{"compound": "amorphous 72.7HfO2-21.2Al2O3-6.1TiO2 (mol%)", "method": "ML-r2SCAN+rVV10", "remark": "a learned potential made the glass", "density [g/cm³]": 7.47}
{"compound": "Fe70B14Co16 glass", "method": "ML-r2SCAN meta-GGA", "remark": "a learned potential made the glass", "density [g/cm³]": 7.62}
{"compound": "amorphous P58Zr24Ni14Sn4", "method": "ML-r2SCAN meta-GGA", "remark": "a learned potential made the glass", "density [g/cm³]": 5.20}
{"compound": "Co74P13Ti5B8 glass", "method": "ML-r2SCAN meta-GGA", "remark": "a learned potential made the glass", "density [g/cm³]": 7.92}
{"compound": "amorphous Al0.5Hf0.5O0.912N0.559", "method": "ML-r2SCAN+rVV10", "remark": "a learned potential made the glass", "density [g/cm³]": 7.05}
{"compound": "amorphous 68.5In2O3-11.7Al2O3-19.8SnO2 (mol%)", "method": "ML-r2SCAN+rVV10", "remark": "a learned potential made the glass", "density [g/cm³]": 6.47}
{"compound": "amorphous H83Zr17", "method": "ML-r2SCAN meta-GGA", "remark": "a learned potential made the glass", "density [g/cm³]": 4.91}
{"compound": "amorphous 45.5TiO2-19.8Al2O3-34.7HfO2 (mol%)", "method": "ML-r2SCAN+rVV10", "remark": "a learned potential made the glass", "density [g/cm³]": 5.59}
{"compound": "amorphous Ge48Ca40Y12 oxide", "method": "ML-r2SCAN+rVV10", "remark": "a learned potential made the glass", "density [g/cm³]": 4.08}
{"compound": "amorphous Zr86N14", "method": "ML-r2SCAN meta-GGA", "remark": "a learned potential made the glass", "density [g/cm³]": 6.45}
{"compound": "amorphous Zr36Si35Y17Ta12 oxynitride with 46% N", "method": "ML-r2SCAN+rVV10", "remark": "a learned potential made the glass", "density [g/cm³]": 5.21}
{"compound": "amorphous Hf0.91Al0.09O1.35N0.403", "method": "ML-r2SCAN+rVV10", "remark": "a learned potential made the glass", "density [g/cm³]": 9.40}
{"compound": "amorphous Ge32Sb20P11Ga37", "method": "ML-r2SCAN+rVV10", "remark": "a learned potential made the glass", "density [g/cm³]": 5.34}
{"compound": "amorphous Fe32Co47Si10B11", "method": "ML-r2SCAN meta-GGA", "remark": "a learned potential made the glass", "density [g/cm³]": 7.71}
{"compound": "amorphous 76.9SnO2-9.9Al2O3-13.2HfO2 (mol%)", "method": "ML-r2SCAN+rVV10", "remark": "a learned potential made the glass", "density [g/cm³]": 6.51}
{"compound": "amorphous As9Se66S20In5", "method": "ML-r2SCAN+rVV10", "remark": "a learned potential made the glass", "density [g/cm³]": 3.99}
{"compound": "amorphous Te20Sb31Si49", "method": "ML-r2SCAN+rVV10", "remark": "a learned potential made the glass", "density [g/cm³]": 4.56}
{"compound": "amorphous Ge50In17S19Te14", "method": "ML-r2SCAN+rVV10", "remark": "a learned potential made the glass", "density [g/cm³]": 5.16}
{"compound": "Y46Fe31Pt23 glass", "method": "ML-r2SCAN meta-GGA", "remark": "a learned potential made the glass", "density [g/cm³]": 7.91}
{"compound": "amorphous Al74Si26 oxynitride with 50% N", "method": "ML-r2SCAN+rVV10", "remark": "a learned potential made the glass", "density [g/cm³]": 3.06}
{"compound": "amorphous 41B2O3-32P2O5-27Bi2O3 (mol%)", "method": "ML-r2SCAN+rVV10", "remark": "a learned potential made the glass", "density [g/cm³]": 4.51}
{"compound": "amorphous As10Sb10Se80", "method": "ML-r2SCAN+rVV10", "remark": "a learned potential made the glass", "density [g/cm³]": 4.53}
{"compound": "amorphous Ge37Si28Se9Te26", "method": "ML-r2SCAN+rVV10", "remark": "a learned potential made the glass", "density [g/cm³]": 4.59}
{"compound": "amorphous Ge32Sb17Se51", "method": "ML-r2SCAN+rVV10", "remark": "a learned potential made the glass", "density [g/cm³]": 4.94}